Machine-learning estimates, not calculations

Task: estimate the ML-HSE result for the calcium-lanthanum pair (CaGa–LaGa) in GaN (remark: shallow levels aren't counted).
Answer: charge-state transition level (0/−1) referenced to the VBM 0.74 eV

Task: estimate the ML-HSE result for the vacancy-oxygen pair (V_{P}–Oᵢ) in GaP (remark: shallow levels aren't counted).
Answer: charge-state transition level (−1/−2) referenced to the VBM 2.19 eV

Task: estimate the estimated HSE result for the beryllium-sulfur pair (BeAl–SO) in α-Al₂O₃ in R-3c, rhombohedral (remark: shallow levels aren't counted).
Answer: charge-state transition level (+3/+1) referenced to the VBM 1.61 eV

Task: estimate the estimated HSE result for Ta migration by the interstitial mechanism in ZnTe in F-43m (zinc-blende, charge -1).
Answer: migration barrier 1.4 eV

Task: estimate the ML-r²SCAN result for diffusion of interstitial selenium in bulk 2H-WS₂ in P6₃/mmc, hexagonal (2- charge state).
Answer: migration barrier 1.31 eV

Q: What does ML-r²SCAN give for diffusion of interstitial antimony in bulk 2H-MoS₂ in P6₃/mmc, hexagonal (1+ charge state)?
A: The migration barrier is 0.91 eV.

Q: What does ML-estimated r²SCAN give for vacancy-assisted diffusion of substitutional ruthenium on silicon sites in Si (neutral charge state)?
A: The migration barrier is 1.71 eV.

Q: What does surrogate HSE give for Ga on C's site next to Si on C's site in 4H-SiC in P63mc?
A: The pair binding energy (energy released on pairing) for Ga_{C} (q = 0) + Si_{C} (q = 0) → (Ga_{C}–Si_{C}) (q = 0) is 0.36 eV.

Task: estimate the surrogate HSE result for the magnesium-niobium pair (MgAl–NbAl) in AlN (remark: shallow levels aren't counted).
Answer: charge-state transition level (0/−1) referenced to the VBM 4.41 eV

Task: estimate the ML-HSE result for Ag on Ga's site next to Zn on Ga's site in beta-Ga2O3 in C2/m (remark: shallow levels aren't counted).
Answer: charge-state transition level (+1/0) referenced to the VBM 0.74 eV

Task: estimate the surrogate HSE result for the boron-lithium pair (B_{La}–Liᵢ) in hexagonal La₂O₃.
Answer: pair binding energy (energy released on pairing) for B_{La} (q = -2) + Liᵢ (q = -1) → (B_{La}–Liᵢ) (q = -3) 1.5 eV

Q: What does estimated HSE give for the hydrogen-nickel pair (Hᵢ–Niᵢ) in monoclinic HfO₂ in P2₁/c, monoclinic?
A: The pair binding energy (energy released on pairing) for Hᵢ (q = +1) + Niᵢ (q = 0) → (Hᵢ–Niᵢ) (q = +1) is 0.34 eV.

Task: estimate the ML-HSE result for the copper-potassium pair (Cuᵢ–Kᵢ) in α-quartz SiO₂ in P3₂21, trigonal.
Answer: pair binding energy (energy released on pairing) for Cuᵢ (q = +1) + Kᵢ (q = +1) → (Cuᵢ–Kᵢ) (q = +2) -0.91 eV

Q: What does estimated r²SCAN give for diffusion of interstitial hafnium in garnet Y₃Al₅O₁₂ in Ia-3d, cubic (4+ charge state)?
A: The migration barrier is 1.62 eV.

Task: estimate the estimated r²SCAN result for vacancy-assisted diffusion of substitutional molybdenum on silicon sites in C54 TiSi₂ in Fddd, orthorhombic.
Answer: migration barrier 1.63 eV

Q: What does estimated HSE give for the chlorine-beryllium pair (Cl_{N}–Beᵢ) in c-BN?
A: The pair binding energy (energy released on pairing) for Cl_{N} (q = +1) + Beᵢ (q = 0) → (Cl_{N}–Beᵢ) (q = +1) is 0.96 eV.

Task: estimate the ML-estimated HSE result for Fe on Al's site next to interstitial F in zinc-blende AlAs in F-43m.
Answer: pair binding energy (energy released on pairing) for Fermi level in the middle of the gap 0.2 eV

Task: estimate the ML-estimated HSE result for the boron-indium pair (BMg–InMg) in MgO (remark: shallow levels aren't counted).
Answer: charge-state transition level (0/−1) referenced to the VBM 6.15 eV

Task: estimate the estimated HSE result for Si on C's site next to interstitial Fe in C in Fd-3m.
Answer: pair binding energy (energy released on pairing) for Si_{C} (q = 0) + Feᵢ (q = -1) → (Si_{C}–Feᵢ) (q = -1) 0.77 eV

Q: What does surrogate HSE give for the tantalum-tellurium pair (TaSi–TeO) in zircon-type HfSiO₄?
A: The pair binding energy (energy released on pairing) for neutral defects is 0.95 eV.

Task: estimate the estimated HSE result for a B atom occupying a Zn lattice site complexed with a Cu atom occupying a Zn lattice site in B4 ZnO (remark: shallow levels aren't counted).
Answer: charge-state transition level (+1/0) referenced to the VBM 2.25 eV

Task: estimate the ML-HSE result for diffusion of interstitial platinum in anatase TiO₂ in I4₁/amd, tetragonal (neutral charge state).
Answer: migration barrier 1.16 eV

Q: What does ML-HSE give for N on O's site next to Se on O's site in monoclinic ZrO2 in P21/c?
A: The pair binding energy (energy released on pairing) for N_{O} (q = +2) + Se_{O} (q = +1) → (N_{O}–Se_{O}) (q = +3) is 1.53 eV.

Task: estimate the ML-HSE result for N migration by the interstitial mechanism in HfZrO4 in Pc (ordered ferroelectric, charge -1).
Answer: migration barrier 1.04 eV

Task: estimate the ML-estimated HSE result for the gallium-vacancy pair (GaSi–VN) in β-Si₃N₄.
Answer: pair binding energy (energy released on pairing) for Ga_{Si} (q = -1) + V_{N} (q = +3) → (Ga_{Si}–V_{N}) (q = +2) 2.61 eV

Task: estimate the estimated r²SCAN result for Mn migration by the vacancy mechanism in Y2O3 in Ia-3 (bixbyite, on Y's site, paired with a vacancy of Y, charge -2).
Answer: migration barrier 2.51 eV

Task: estimate the ML-HSE result for Sc on Ge's site next to a vacancy of Ge in zinc-blende SiGe in F-43m (an ordered alloy).
Answer: pair binding energy (energy released on pairing) for Sc_{Ge} (q = -1) + V_{Ge} (q = 0) → (Sc_{Ge}–V_{Ge}) (q = -1) 0.7 eV

Task: estimate the estimated HSE result for the silver-copper pair (Ag_{Sr}–Cuᵢ) in antiferrodistortive SrTiO₃.
Answer: pair binding energy (energy released on pairing) for neutral defects 3.16 eV

Q: What does ML-estimated HSE give for diffusion of interstitial boron in CdTe (1- charge state)?
A: The migration barrier is 0.89 eV.

Q: What does ML-estimated HSE give for the gallium-scandium pair (GaCa–ScCa) in cubic CaF₂ (remark: shallow levels aren't counted)?
A: The charge-state transition level (+2/0) under the CBM is 2.71 eV.

Q: What does surrogate HSE give for the vacancy-chromium pair (V_{As}–Crᵢ) in GaAs (remark: shallow levels aren't counted)?
A: The charge-state transition level (+1/0) referenced to the VBM is 0.63 eV.

Q: What does ML-estimated HSE give for I on O's site next to Zr on La's site in rhombohedral LaAlO3 in R-3c (remark: shallow levels aren't counted)?
A: The charge-state transition level (+4/+2) referenced to the VBM is 0.55 eV.